Machine-learning estimates, not calculations

TmTl (111) covered by NbB2 (0001); surrogate r²SCAN+rVV10; work of separation 3.26 J/m²
Tl (0001) coating on B-terminated ReB2 (0001) (rhenium diboride structure); surrogate r²SCAN+rVV10 (remark: this method has passed no lab check, and failed one on pairs that react); work of separation 1.01 J/m²
RhSi (110) covered by LuIr2 (110); surrogate r²SCAN+rVV10; work of separation 4.23 J/m²
Nb5Si3 (110) covered by ScB12 (110); surrogate r²SCAN+rVV10; work of separation 4.54 J/m²
Im-3m Fe(100) on I4/mcm Co2B(101); surrogate r²SCAN+rVV10; work of separation 4.09 J/m²
Cmcm ZrSi2(001) on I4/mmm SrO2(001); surrogate r²SCAN+rVV10 (remark: this method failed a lab check: work of separation); work of separation 3.55 J/m²
MgAl2O4 (110) covered by Cr3C2 (001); surrogate r²SCAN+rVV10 (remark: this method failed a lab check: work of separation); work of separation 1.68 J/m²
F-43m NiMnSb(100) on F-43m ZnS(110); surrogate r²SCAN+rVV10 (remark: this method failed a lab check: work of separation); work of separation 1.2 J/m²
Bi2GeTe4 (0001) covered by HoHg (111); surrogate r²SCAN+rVV10 (remark: this method failed a lab check: work of separation); work of separation 2.17 J/m²
rhombohedral Ga2O3 (0001) covered by MgNb2O6 (100); surrogate r²SCAN+rVV10; work of separation 1.83 J/m²
Ba2BiSbO6 (01-12) covered by ZnGa2O4 (100); surrogate r²SCAN+rVV10; work of separation 1.92 J/m²
WSi2 (001) covered by NdPt2 (100); surrogate r²SCAN+rVV10; work of separation 3.47 J/m²